Estimates, from a fitted model

Columns: ML-estimated band gap [eV]; ML-estimated modulus of compression [GPa]; ML-estimated T_m [K]; ML-estimated total thermal conductivity [W m⁻¹ K⁻¹]
ZnLi2(PO3)2, 7.0 75 1162 2.44
Sn2Se3, 0.78 32.5 931 1.32
BaSb1.8Bi0.2O6, 3.6 84 1785 4.97
Bi2SeBr2O11, 3.8 47.9 769 1.02
Cu0.05As1.805Ge0.095Te2.9, 0.63 32.6 662 0.96
YbV0.06As1.94InO8, 3.5 106 1605 4.15
Ca3P2, 1.7 48.4 1817 3.87
BaZnBiF, 0.56 45.0 1221 1.32
CsAu2O2, 2.0 33.5 1048 1.22
CsGe0.92Te0.08I3, 1.5 12.9 721 0.378
CsSiBiO4, 3.9 36.9 1197 1.11
Hg3PSe4Br, 2.3 28.5 749 0.395
Mo8S23, 1.5 37.6 1032 8.4
Pb0.3Ba0.7Te0.5Se0.35S0.15, 1.4 34.0 1482 0.53
Mn0.01Ni0.99O, 3.8 190 2166 24.8
KIn4Ga2BrF22, 5.5 28.4 861 1.73
orthorhombic Li3MoO4F (Pnma), 4.8 43.8 1071 2.35
InCuSe1.55S0.45, 1.1 59 1203 2.97
Gd0.9Ti1.1O2.28I0.66, 1.3 78 2104 2.36
CsGeBr1.72Cl1.28, 2.7 12.9 609 0.498
Tl4Sb2Ru4O17, 1.0 80 1236 2.16
TlZnTeP, 0.8 52 976 1.48
CdGaAsSe, 1.4 63 1341 5.3
RbSbO3, 4.1 68 1679 3.89
monoclinic Sr3Bi6ZnSe13 (P21/m), 0.70 39.1 1174 0.52
BaV2SO8, 1.9 53 1302 1.86
Ca2Pb0.8Bi0.2, 0.30 34.7 1540 0.98
BaSrMo2O6.8Te1.2, 2.2 47.9 1371 1.77
As3NaPbS6, 1.9 25.0 741 0.64
OsSeAs, 1.0 154 1665 10.8
K9CaCd2P5, 1.4 21.4 1000 1.11
KSiNO, 5.5 83 1511 4.79